Estimates, from a fitted model

Columns: ML-estimated enthalpy of formation [eV/atom]; ML-estimated bulk modulus [GPa]; ML-estimated shear modulus [GPa]; ML-estimated volume per atom [Å³/atom]
GaS2: -0.74 30 19 22.4
BaSrI3Cl: -2.3 24 11 37.9
BeSeO₃·H₂O: -1.5 27 22 10.45
iridium sulfide (IrS₃): -0.48 130 90 16.43
TeSeO5: -0.9 37 24 14.46
scandium silicide (Sc₉Si₄): -0.76 80 55 20.3
CoGeF₇: -2.4 28 28 12.11
silver phosphide (Ag₃P): 0.03 80 25 17.45
Y₂Se₂C₂: -1.2 56 27 21.1
sodium titanium iron fluoride (Na₃Ti₂Fe₅F₂₁): -2.9 62 27 12.59
FeCs₃Te₄O₁₅: -1.5 79 36 15.66
scandium oxide (ScO₃): -2.4 130 64 10.68
samarium molybdenum oxide (Sm₆MoO₁₂) (space group R3̄): -3.5 140 65 14.41
CrS2: -0.76 59 45 16.58
Cs-Ni compound Cs₃Ni₆₀: 0.02 150 66 12.16
GeCO₃: -1.4 14 12 15.18
Na₃TeCl: -1.5 24 14 26.6
Ga-Hg-Ti compound Ga₁₈Hg₃Ti₂: -0.15 72 30 18.68
Cu-Ni-Ru compound Cu₄NiRu₅: 0.13 220 90 12.74
V6Zn7: -0.08 120 57 14.15
Au-Bi compound AuBi: -0.04 67 16 24.4
F₆SiSr: -3.8 52 27 12.12
Fe2Mo3O12: -1.9 45 25 15.69
Na₂CoSO₅: -1.8 55 26 12.24
S2TiAl: -1.3 90 57 16.20
ZnTeO₄: -1.4 160 73 11.24
BaGd2Mo3O13: -2.7 78 33 14.69
Zn2Sn: -0.01 57 26 20.9
Ni₂SO₅: -1.4 90 51 10.93
MgSb₂Te₄: -0.37 34 19 30.8
KCdBr3: -1.5 20 9 30.3
Fe₄CO₄: -1.3 140 55 10.38